Approximate values from a learned model for materials that may not exist

Calculations on the ZnF₂(100) (P4₂/mnm)/HgCdTe₂(001) (P4̄m2) [zincblende (100)] interface with ML-r²SCAN+rVV10 with HSE06 band edges yield a valence offset (film less substrate) of -4.74 eV.